# ML estimates for possibly hypothetical materials (not simulated directly)

Y at infinite dilution in fcc aluminum was studied in ML-r2SCAN meta-GGA, where its solution enthalpy referenced to the pure solute element equals -0.7 eV. amorphous Ga11As12Sb7Te33Se37 (at.%) was studied in an ML model of a learned potential, where its ρ equals 5.1 g/cc. Within ML-r2SCAN meta-GGA, B2Mo (space group P6/mmm) is found to have a r2SCAN plasma frequency of 7.9 eV. Within ML-r2SCAN meta-GGA, Hg in Pt at 850 K is found to have a Gibbs energy of GB segregation of -0.3 eV. amorphous Sb37S47Se16 was studied in an ML model of a learned potential, where its ρ equals 4.3 g/cc. single-layer GeSe supported on Ti2CCl2 was studied in ML-r²SCAN+rVV10, where its unrelaxed interfacial cleavage energy equals 0.3 J m⁻². the Ta0.7Si0.3O2.35/Si heterojunction was studied in ML-r²SCAN with hybrid band edges (remark: a learned potential made the glass; this method failed a lab check), where its conduction band discontinuity (Ta0.7Si0.3O2.35 relative to Si) equals 0.8 eV. Within ML-r²SCAN+rVV10, amorphous Si0.58Ba0.18Al0.13Ca0.11O0.964N0.454 (remark: a learned potential made the glass) is found to have a ρ of 3.4 g/cc. Within ML-RPBE, the (0001) surface of TiCo6As4 (space group P-6m2) is found to have a RPBE ΔE_ads(*H) of -0.7 eV. Within ML-r2SCAN meta-GGA, Ga1 Mn2 Nb8 Pt1 Si4 (space group No. 160) is found to have a predicted electronic band gap of 0.0 eV. Within ML-r²SCAN+rVV10 with HSE06 band edges, Sb(0001) on a TiO2(112) (I4_1/amd) substrate (remark: this method failed a lab check) is found to have an n-type Schottky barrier height of 0.2 eV. Within ML-HSE06 hybrid DFT, a Si interstitial (Si_i) in Cu2 Se3 Si1 Te1 Zn1 (space group No. 8) (remark: further charges may be stable) is found to have a trap level Et − Ev (+1/0) of 0.7 eV. The (31-1) surface of CdZnTe2 (space group C2/m) was studied in ML-r²SCAN+rVV10, where its WF equals 4.8 eV. Within ML-r²SCAN+rVV10, a (100)-oriented S1 Si1 Te1 surface (space group No. 14) is found to have an IP of 5.8 eV. C10 N5 Ta1 W2 Y12 (space group No. 79) was studied in ML-r2SCAN meta-GGA, where its K0 equals 165 GPa. Within ML-r2SCAN meta-GGA, CuAg4 (space group I4/mmm) is found to have a predicted electronic band gap of 0.0 eV. a (100)-oriented Fe1 Ga2 Sn1 surface (space group No. 82) was studied in ML-r2SCAN meta-GGA, where its surface energy equals 0.8 J m⁻². N incorporated on the O sublattice (NO) in ordered Mg0.125Zn0.875O (space group No. 8) was studied in ML-r²SCAN with HSE06 band edges (remark: further charges may be stable), where its trap level Et − Ev (+1/0) equals 0.6 eV. Cr3C2(100) on a cubic C(110) substrate was studied in ML-r²SCAN+rVV10 with HSE06 band edges (remark: this method failed a lab check), where its n-type Schottky barrier height equals 4.4 eV. Within ML-r²SCAN+rVV10, single-layer SnS2 supported on Sb(0001) is found to have an unrelaxed interfacial cleavage energy of 0.3 J m⁻². Ir1 P1 Sr1 (space group No. 64) was studied in ML-r2SCAN meta-GGA, where its E_form equals -1.1 eV/atom. Within ML-r2SCAN meta-GGA, Ge1 W1 (space group No. 63) is found to have a bulk resistivity at room temperature of 46 micro-ohm cm. AlSb/GaAs on InP(001) was studied in ML-HSE06 with spin–orbit coupling (remark: this method failed a lab check), where its valence band offset of AlSb with respect to GaAs equals 0.3 eV. Within ML-r2SCAN meta-GGA, amorphous Si73Ta21Y6 oxynitride with 6% N (remark: a learned potential made the glass) is found to have a ΔEf of -2.8 eV/atom. single-layer α-In2Se3 (tetrahedral In down) supported on Td-WTe2 was studied in ML-r²SCAN+rVV10, where its unrelaxed interfacial cleavage energy equals 0.2 J m⁻². Within ML-r²SCAN+rVV10, BaNbO3(110) deposited on Mo(100) (remark: this method failed a lab check) is found to have an interfacial work of separation of 2.3 J m⁻². An Ag antisite on the Rb site (AgRb) in Ag1 Rb2 S4 Sb1 (space group No. 34) (Δμ at the growth limit of lowest defect ΔHf) was studied in ML-r²SCAN+rVV10 with HSE06 band edges (remark: further charges may be stable), where its formation energy ΔEf with the Fermi level at the center of the bandgap equals 0.6 eV. the interface of β-Ga0.5Al1.5O3 with β-AlGa0.75In0.25O3 on a (010) β-Al0.75In0.5Ga0.75O3 substrate was studied in an ML model of a dielectric-dependent hybrid with spin–orbit coupling (remark: this method failed a lab check), where its valence band offset of β-Al1.5Ga0.5O3 with respect to β-AlIn0.25Ga0.75O3 equals 0.0 eV. β-W(111) deposited on YGe(001), lattice match 3 was studied in ML-r²SCAN+rVV10 (remark: this method failed a lab check), where its interfacial work of separation equals 3.7 J m⁻². O migration by the vacancy mechanism in C18H32N8O2 (space group P-1) (charge: -2, path: the easiest) was studied in ML-r²SCAN on a learned potential's paths, where its E_mig equals 1.2 eV. the c-BN(110)/Ti2In5 interface was studied in ML-r²SCAN with HSE06 band edges (remark: this method failed a lab check), where its n-type Schottky barrier height equals 2.8 eV. Within ML-r²SCAN+rVV10 with HSE06 band edges, CuPd(110) deposited on LaPO4(010) is found to have an n-type Schottky barrier height of 4.0 eV.